In2O3 [Ia-3], Pd on In's site / an ML model of the study of a defect (r2SCAN, against HSE06's band edges) (remark: further charges may be stable) / defect's formation energy in mid-gap, under the growth that favours it: 0.53 eV
rhombohedral SeTl [R3m], As_Se defect, optimal growth conditions for forming the defect / ML-r2SCAN+rVV10 with HSE06 band edges (remark: further charges may be stable) / formation energy with Fermi level in mid gap: 0.67 eV
trigonal O₁₂Tl₆W [P3̄1m], Hᵢ defect / an ML model of the study of a defect (r2SCAN, against HSE06's band edges, with one trapped carrier's self-interaction removed) (remark: further charges may be stable) / defect's formation energy in mid-gap, under the growth that favours it: -0.67 eV
orthorhombic NbO₃ [Pbcn], Cl_O defect, optimal growth conditions for forming the defect / ML-r2SCAN with HSE06 band edges (remark: further charges may be stable) / formation energy with Fermi level in mid gap: 0.86 eV
KErO2 [R-3m], Al on Er's site, in the growth that favours it most / ML-r2SCAN with HSE06 band edges (remark: further charges may be stable) / formation energy with Fermi level in mid gap: 1.71 eV
Sr2Sn7O16 [P-4b2], In on Sr's site / an ML model of the study of a defect (r2SCAN, against HSE06's band edges, with one trapped carrier's self-interaction removed) (remark: further charges may be stable) / defect's formation energy in mid-gap, under the growth that favours it: 0.24 eV
orthorhombic AlIPo [Pnma], Mg_Al defect / an ML model of the study of a defect (r2SCAN+rVV10, against HSE06's band edges, with one trapped carrier's self-interaction removed) (remark: further charges may be stable) / defect's formation energy in mid-gap, under the growth that favours it: 0.80 eV
ScF3 [Pm-3m], interstitial H, in the growth that favours it most / ML-r2SCAN with HSE06 band edges (remark: further charges may be stable) / formation energy with Fermi level in mid gap: 1.01 eV
hexagonal Hg₂Mg₁₄S₆Se₇Te₄Zn [P6₃/m], Zn_Mg defect, optimal growth conditions for forming the defect / ML-r2SCAN+rVV10 with HSE06 band edges (remark: further charges may be stable) / formation energy with Fermi level in mid gap: 0.05 eV
trigonal IrO₆SrTe [P3̄1c], Te_Sr defect, optimal growth conditions for forming the defect / ML-r2SCAN with HSE06 band edges (remark: further charges may be stable) / formation energy with Fermi level in mid gap: 2.44 eV
cubic ordered Hg₀.₂₅Cd₀.₇₅Te [P4̄3m], Fe_Cd defect, optimal growth conditions for forming the defect / ML-r2SCAN+rVV10 with HSE06 band edges (remark: further charges may be stable) / formation energy with Fermi level in mid gap: 0.43 eV
HgZn2Be2S5 [Cmc21], interstitial H, in the growth that favours it most / ML-r2SCAN+rVV10 with HSE06 band edges (remark: further charges may be stable) / formation energy with Fermi level in mid gap: 1.82 eV
BaBeO2 [R-3c], interstitial H / an ML model of the study of a defect (r2SCAN, against HSE06's band edges) (remark: further charges may be stable) / defect's formation energy in mid-gap, under the growth that favours it: 1.01 eV
trigonal Ca₅Cu₄S₇ [P3̄m1], V_Cu defect, optimal growth conditions for forming the defect / ML-r2SCAN+rVV10 with HSE06 band edges (remark: further charges may be stable) / formation energy with Fermi level in mid gap: -0.48 eV
titanite-type AlCaO₅Ta, W_Ta defect, optimal growth conditions for forming the defect / ML-r2SCAN with HSE06 band edges (remark: further charges may be stable) / formation energy with Fermi level in mid gap: -0.04 eV
MgSn2O5 [Cmcm], Sb on Sn's site, in the growth that favours it most / ML-r2SCAN with HSE06 band edges (remark: further charges may be stable) / formation energy with Fermi level in mid gap: -1.13 eV